Predictions of a model fitted to DFT for real and hypothetical materials (not first-principles results):

ML-r²SCAN+rVV10 predicts that Pm-3m SrTiO3(110) on P-4m2 InGaAs2(112) [zincblende (110)] (remark: this method failed a lab check) has a work of separation of 0.99 J/m². ML-r²SCAN+rVV10 gives I41/amd ThCl4(001) on F-43m GaN(100), fit 2 (remark: this method failed a lab check) a work of separation of 1.55 J/m². ML-r²SCAN+rVV10 predicts that rhombohedral RbDyO2(0001)/cubic zinc selenide (110) (remark: this method failed a lab check) has a work of separation of 0.22 J/m². ML-r²SCAN+rVV10 gives hexagonal tantalum diboride (10-11)/L-Mg2NF(001) (remark: this method failed a lab check) a work of separation of 1.23 J/m². ML-r²SCAN+rVV10 gives β-ZrMo2O8(20-1)/cubic boron phosphide (111)A, fit 3 (remark: this method failed a lab check) a work of separation of 2.00 J/m². ML-r²SCAN+rVV10 predicts that orthorhombic strontium pyrotantalate (010)/cubic CsHgF3(100) (remark: this method failed a lab check) has a work of separation of 0.99 J/m². ML-r²SCAN+rVV10 gives trigonal discandium carbide (0001)/cubic aluminum phosphide (100), fit 2 (remark: this method failed a lab check) a work of separation of 2.92 J/m². ML-r²SCAN+rVV10 gives tetragonal Zr2Ni(211)/hexagonal cadmium sulfide (0001)A (remark: this method failed a lab check) a work of separation of 2.55 J/m². ML-r²SCAN+rVV10 predicts that trigonal silver subfluoride (10-10)/tetragonal Nb3Si(100) (remark: this method failed a lab check) has a work of separation of 3.38 J/m². ML-r²SCAN+rVV10 predicts that face-centered cubic silver(111)/cubic barium oxide (100) (remark: this method failed a lab check) has a work of separation of 0.64 J/m². ML-r²SCAN+rVV10 gives cubic LuPd(110)/B2 HoMg(100), fit 2 (remark: this method failed a lab check) a work of separation of 2.15 J/m². ML-r²SCAN+rVV10 gives Pm-3n V3Sn(111) on Fd-3m C(111), fit 2 (remark: this method failed a lab check) a work of separation of 6.38 J/m². ML-r²SCAN+rVV10 predicts that orthorhombic titanium monosilicide (001)/trigonal Hf2N2S(0001), fit 2 (remark: this method failed a lab check) has a work of separation of 1.70 J/m². ML-r²SCAN+rVV10 gives orthorhombic Ca3VN3(010)/tetragonal TiGa3(001), fit 2 (remark: this method failed a lab check) a work of separation of 1.60 J/m². ML-r²SCAN+rVV10 predicts that Fm-3m ZrN(100) on I4/mmm Ba2ZnN2(110), fit 2 (remark: this method failed a lab check) has a work of separation of 1.29 J/m². ML-r²SCAN+rVV10 predicts that hexagonal niobium nitride (10-10)/hexagonal titanium diboride (10-12), fit 2 (remark: this method failed a lab check) has a work of separation of 3.44 J/m².